Compound & Space group & System & Method & Remark & Result \\
\hline
CsLa$_{2}$CuTe$_{4}$ (101) & No. 19 & from the bulk band edges & ML-hybrid DFT (HSE06) & - & CBM depth below vacuum 3.5 eV \\
glassy (ZnO)$_{0.75}$(SnO$_{2}$)$_{0.16}$(MgO)$_{0.09}$ & - & - & ML-r2SCAN+rVV10 & a learned potential made the glass & average cation coordination number 4.5 \\
Tl3GeV8O24 & P1 & - & ML-hybrid DFT (HSE06) & - & energy advantage of parallel spin alignment over the best alternative arrangement -1 meV per magnetic atom \\
Ag$_{2}$TeS$_{3}$ & No. 36 & - & ML-hybrid DFT (HSE06) & - & n$_{max}$ − n$_{min}$ 0.23 \\
cubic CdS(110)/Pd$_{5}$B$_{2}$(100) interface & - & - & ML-r2SCAN+rVV10 & - & shortest distance across the interface 2.2 angstrom \\
MgV$_{6}$Co$_{6}$O$_{22}$ & No. 8 & - & ML-r2SCAN+U & - & Debye temp. (from avg. phonon frequency) 743 K \\
Zr5SiPdPt & C2/m & - & ML-DFT (r2SCAN) & - & lowest plasmon energy ħω_pl 16 eV \\
Ti$_{2}$Se(100)/Ag$_{2}$BaGeS$_{4}$(001) interface & - & - & ML-r2SCAN+rVV10 & - & shortest distance across the interface 2.3 angstrom \\